## TlGdSnS4 (P21)
ML-r²SCAN+rVV10 results
formation energy with SOC: -1.1 eV atom⁻¹

## Ni15Al4N (P4/mmm)
ML-r2SCAN results
formation energy with SOC: -0.4 eV atom⁻¹